Estimates for ideal, clean interfaces

monoclinic tantalum diarsenide (10-1) on hexagonal ZrNi3(0001)
functional: surrogate r2SCAN+rVV10
ideal work of separation (W_sep): 2.7 J m-2

hexagonal zinc(0001) on orthorhombic ditungsten carbide (101)
functional: surrogate r2SCAN+rVV10
ideal work of separation (W_sep): 3 J m-2

Cmcm Hf3AlN(010) on Pnma LaCrO3(001)
functional: surrogate r2SCAN+rVV10
remark: this method failed a lab check: work of separation
ideal work of separation (W_sep): 3.3 J m-2

hexagonal LaZn5(10-10) on orthorhombic YGe3(001)
functional: surrogate r2SCAN+rVV10
ideal work of separation (W_sep): 2.3 J m-2

fcc nickel(110) on tetragonal manganese dioxide (100)
functional: surrogate r2SCAN+rVV10
remark: this method failed a lab check: work of separation
ideal work of separation (W_sep): 2 J m-2

orthorhombic Ti9Se2(010) on fcc copper(100)
functional: surrogate r2SCAN+rVV10
ideal work of separation (W_sep): 2.4 J m-2

strontium(001) bonded to yttrium oxyfluoride (0001)
functional: surrogate r2SCAN+rVV10
remark: this method failed a lab check: a work of adhesion's change between two substrates
separation work: 0.5 J m-2

orthorhombic platinum silicide (011) on tetragonal molybdenum dioxide (100)
functional: surrogate r2SCAN+rVV10
ideal work of separation (W_sep): 1.4 J m-2

orthorhombic AlO2H(100) on cubic sodium bromide (110)
functional: surrogate r2SCAN+rVV10
ideal work of separation (W_sep): 0.4 J m-2

Cu3Au(111) on SnO(001) (litharge structure)
functional: surrogate r2SCAN+rVV10
remark: this method failed a lab check: a work of adhesion's change between two substrates
separation work: 1.2 J m-2

emplectite BiCuS2(001) on cubic cesium hydride (100)
functional: surrogate r2SCAN+rVV10
ideal work of separation (W_sep): 0.4 J m-2

tetragonal Hf2Ge(101) on tetragonal dinickel boride (101)
functional: surrogate r2SCAN+rVV10
ideal work of separation (W_sep): 4.1 J m-2

rock-salt PaAs(100) on cubic boron phosphide (100)
functional: surrogate r2SCAN+rVV10
remark: this method failed a lab check: work of separation
ideal work of separation (W_sep): 2.3 J m-2

hexagonal tungsten diboride (0001) on orthorhombic YGe3(010)
functional: surrogate r2SCAN+rVV10
ideal work of separation (W_sep): 4.2 J m-2

hexagonal Ru7B3(11-20) on cubic magnesium stannide (110)
functional: surrogate r2SCAN+rVV10
remark: this method failed a lab check: work of separation
ideal work of separation (W_sep): 3.2 J m-2

fcc gold(110) on cubic thorium(IV) phosphide (110)
functional: surrogate r2SCAN+rVV10
remark: this method failed a lab check: work of separation
ideal work of separation (W_sep): 2.1 J m-2

tetragonal diiron boride (211) on tetragonal lead titanate (100)
functional: surrogate r2SCAN+rVV10
remark: this method failed a lab check: work of separation
ideal work of separation (W_sep): 1.7 J m-2

tetragonal copper indium diselenide (110) on rhombohedral KPrS2(10-14)
functional: surrogate r2SCAN+rVV10
ideal work of separation (W_sep): 0.5 J m-2

Ti(0001) on Si2N2O(110) (sinoite structure)
functional: surrogate r2SCAN+rVV10
remark: this method failed its lab check
separation work: 3.1 J m-2

fcc platinum(100) on orthorhombic potassium triselenide (110)
functional: surrogate r2SCAN+rVV10
remark: this method failed a lab check: work of separation
ideal work of separation (W_sep): 1.8 J m-2

tetragonal Nb4N5(001) on tetragonal Zr9S2(001)
functional: surrogate r2SCAN+rVV10
ideal work of separation (W_sep): 3.5 J m-2

orthorhombic chrome carbide (001) on tetragonal niobium arsenide (001)
functional: surrogate r2SCAN+rVV10
ideal work of separation (W_sep): 4.6 J m-2

A-type neodymium oxide (01-11) on rhombohedral La2GeI2(0001)
functional: surrogate r2SCAN+rVV10
ideal work of separation (W_sep): 0.3 J m-2

CaCu5-type YCo5(0001) on cubic yttrium monoselenide (100)
functional: surrogate r2SCAN+rVV10
ideal work of separation (W_sep): 2.5 J m-2

P-6m2 NbN(10-10) on C2/m Pt3Si(11-1)
functional: surrogate r2SCAN+rVV10
ideal work of separation (W_sep): 2 J m-2

cobalt aluminide (110) bonded to lithium metasilicate (100)
functional: surrogate r2SCAN+rVV10
remark: this method failed a lab check: a work of adhesion's change between two substrates
separation work: 0.5 J m-2

silver(001) bonded to osmium diboride (110)
functional: surrogate r2SCAN+rVV10
remark: this method has passed no lab check, and failed one on pairs that react
separation work: 2.5 J m-2

AlB2-type yttrium disilicide (10-10) on tetragonal tin dioxide (101)
functional: surrogate r2SCAN+rVV10
remark: this method failed a lab check: work of separation
ideal work of separation (W_sep): 2.2 J m-2

monoclinic Pt5Se4(001) on tetragonal cadmium silicon arsenide (110)
functional: surrogate r2SCAN+rVV10
remark: this method failed a lab check: work of separation
ideal work of separation (W_sep): 0.9 J m-2

P63/mmc Ti3Al(20-21) on P6/mmm TaB2(0001)
functional: surrogate r2SCAN+rVV10
ideal work of separation (W_sep): 5.7 J m-2

Tl(0001) on VC(001) (rock salt structure)
functional: surrogate r2SCAN+rVV10
remark: this method has passed no lab check, and failed one on pairs that react
separation work: 1 J m-2

P6/mmm ZrB2(11-20) on Cm ScAl3N4(010) [wurtzite (11-20)]
functional: surrogate r2SCAN+rVV10
remark: this method failed a lab check: work of separation
ideal work of separation (W_sep): 2.6 J m-2